Machine-learning estimates, not calculations

According to ML-estimated r2SCAN+rVV10, the Ac (100) [Fm-3m]/TiAl (001) [P4/mmm] interface has an ideal work of separation (W_sep) of 2.33 J m-2.
At the ML-estimated r2SCAN+rVV10 level, the Pt (110) [Fm-3m]/LiF (100) [Fm-3m] interface (remark: this method failed a lab check: work of separation) shows an ideal work of separation (W_sep) of 0.45 J m-2.
At the ML-estimated r2SCAN+rVV10 level, P212121 GeF2(101) on R-3m Ba3Nb2O8(0001) shows an ideal work of separation (W_sep) of 0.79 J m-2.
At the ML-estimated r2SCAN+rVV10 level, the Na2Te (111) [Fm-3m]/BN (111)B [F-43m] interface shows an ideal work of separation (W_sep) of 1.29 J m-2.
According to ML-estimated r2SCAN+rVV10, the VB2 (10-11) [P6/mmm]/NiS (11-20) [R3m] interface has an ideal work of separation (W_sep) of 1.97 J m-2.
At the ML-estimated r2SCAN+rVV10 level, Pm-3m HfIr3(100) on Pm-3m Ni3Si(100) shows an ideal work of separation (W_sep) of 5.46 J m-2.
At the ML-estimated r2SCAN+rVV10 level, the CuAu (101) [P4/mmm]/NbB2 (10-11) [P6/mmm] interface shows an ideal work of separation (W_sep) of 2.57 J m-2.
At the ML-estimated r2SCAN+rVV10 level, the Pb (100) [Fm-3m]/RuGe (110) [P2_13] interface (remark: this method failed a lab check: work of separation) shows an ideal work of separation (W_sep) of 1.62 J m-2.
At the ML-estimated r2SCAN+rVV10 level, Ca (111) deposited on rock salt-type HfC (110) (remark: this method has passed no lab check, and failed one on pairs that react) shows a separation work of 2.98 J m-2.
According to ML-estimated r2SCAN+rVV10, the CuAu3 (100) [Pm-3m]/Bi2Al4O9 (001) [Pbam] interface (remark: this method failed a lab check: work of separation) has an ideal work of separation (W_sep) of 0.84 J m-2.
According to ML-estimated r2SCAN+rVV10, P63/mmc Zr(0001) on Pm-3m CsCl(110) (remark: this method failed a lab check: work of separation) has an ideal work of separation (W_sep) of 0.65 J m-2.
According to ML-estimated r2SCAN+rVV10, the Zn (0001) [P6_3/mmc]/BaCO3 (100) [Pnma] interface (remark: this method failed a lab check: work of separation) has an ideal work of separation (W_sep) of 0.47 J m-2.
According to ML-estimated r2SCAN+rVV10, the LaZn5 (10-10) [P6/mmm]/Co2B (101) [I4/mcm] interface has an ideal work of separation (W_sep) of 3.4 J m-2.
According to ML-estimated r2SCAN+rVV10, Pd (111) deposited on monoclinic tungsten trioxide-type WO3 (−101) (remark: this method failed a lab check: a work of adhesion's change between two substrates) has a separation work of 0.58 J m-2.
According to ML-estimated r2SCAN+rVV10, the WB2 (10-12) [P6_3/mmc]/SrS (100) [Fm-3m] interface (remark: this method failed a lab check: work of separation) has an ideal work of separation (W_sep) of 0.97 J m-2.
According to ML-estimated r2SCAN+rVV10, the V3B2 (201) [P4/mbm]/CuS2 (110) [Pa-3] interface has an ideal work of separation (W_sep) of 3.7 J m-2.
According to ML-estimated r2SCAN+rVV10, the HoHg (110) [Pm-3m]/LaCuOSe (100) [P4/nmm] interface (remark: this method failed a lab check: work of separation) has an ideal work of separation (W_sep) of 1.69 J m-2.
According to ML-estimated r2SCAN+rVV10, the Tm (0001) [P6_3/mmc]/NbSi2 (0001) [P6_222] interface has an ideal work of separation (W_sep) of 3.39 J m-2.
At the ML-estimated r2SCAN+rVV10 level, P63/mmc Pt2B(0001) on P213 PdGa(111) shows an ideal work of separation (W_sep) of 3.23 J m-2.
At the ML-estimated r2SCAN+rVV10 level, the Ba2MgWO6 (100) [Fm-3m]/PbZrO3 (001) [Pbam] interface shows an ideal work of separation (W_sep) of 2.7 J m-2.
According to ML-estimated r2SCAN+rVV10, the GeTe (100) [Fm-3m]/BaCu2Se2 (100) [Pnma] interface has an ideal work of separation (W_sep) of 0.83 J m-2.
According to ML-estimated r2SCAN+rVV10, Rh (111) deposited on ζ-Fe2N-type W2C (111) (remark: this method has passed no lab check, and failed one on pairs that react) has a separation work of 4.45 J m-2.
According to ML-estimated r2SCAN+rVV10, Pm-3m VTc(111) on P63/mmc BN(0001) (remark: this method failed a lab check: work of separation) has an ideal work of separation (W_sep) of 0.65 J m-2.
At the ML-estimated r2SCAN+rVV10 level, Pa-3 CuS2(110) on P63/mcm Zr5Ge3(10-10) shows an ideal work of separation (W_sep) of 4.21 J m-2.